Bi12GeO20 (100) with a Nd2O3 (01-11) overlayer; ML-r2SCAN+rVV10 with HSE06 band edges (remark: 4f levels left out); valence offset (film less substrate) -0.1 eV
F-43m InP(110) on I-42d ZnSnP2(101), fit 2; ML-r2SCAN+rVV10 with HSE06 band edges; valence offset (film less substrate) -0.3 eV
CuGaS2 (110) with a CoSb3 (110) overlayer; ML-r2SCAN+rVV10 with HSE06 band edges; valence offset (film less substrate) 0.9 eV
MnTe (10-12) with a NaN3 (01-12) overlayer; ML-r2SCAN+rVV10 with HSE06 band edges; valence offset (film less substrate) -3.1 eV
CdZnTe2 (100) [zincblende (110)] with a monoclinic Al2O3 (100) overlayer; ML-r2SCAN+rVV10 with HSE06 band edges; valence offset (film less substrate) -2.5 eV
R-3m KSmS2(10-14) on P63/mmc MoTe2(0001); ML-r2SCAN+rVV10 with HSE06 band edges (remark: 4f levels left out); valence offset (film less substrate) -0.4 eV
Si (100) with a MgBr2 (0001) overlayer; ML-r2SCAN+rVV10 with HSE06 band edges; valence offset (film less substrate) -3.0 eV
ScN (100) with a LiCl (100) overlayer; ML-r2SCAN+rVV10 with HSE06 band edges; valence offset (film less substrate) -3.3 eV
HfSe3 (001) with an orthorhombic SrZrO3 (010) overlayer; ML-r2SCAN+rVV10 with HSE06 band edges; valence offset (film less substrate) -0.8 eV
NdN (100) with a BaZrO3 (100) overlayer; ML-r2SCAN+rVV10 with HSE06 band edges (remark: 4f levels left out); valence offset (film less substrate) -2.2 eV
I-42d ZnSnP2(100) on P4/nmm LaSF(001); ML-r2SCAN+rVV10 with HSE06 band edges; valence offset (film less substrate) 1.7 eV
GePSe (001) [Pnna] with a SnTe (110) overlayer; ML-r2SCAN+rVV10 with HSE06 band edges; valence offset (film less substrate) 1.9 eV
Si (111) with a BaMg2Bi2 (0001) overlayer, coincidence cell 3; ML-r2SCAN+rVV10 with HSE06 band edges; valence offset (film less substrate) 0.4 eV
ThO2 (111) with a Na2S (111) overlayer, coincidence cell 2; ML-r2SCAN+rVV10 with HSE06 band edges; valence offset (film less substrate) 1.5 eV
P (010) with an OsAs2 (010) overlayer; ML-r2SCAN+rVV10 with HSE06 band edges; valence offset (film less substrate) -1.0 eV
LaYO3 (100) with a NaBr (110) overlayer; ML-r2SCAN+rVV10 with HSE06 band edges; valence offset (film less substrate) -0.8 eV